Machine-learning estimates, not calculations

[surrogate r²SCAN+rVV10] hexagonal Be(10-10)/B1 LuN(100) stack (remark: this method failed a lab check: work of separation): work of separation = 1.7 J/m^2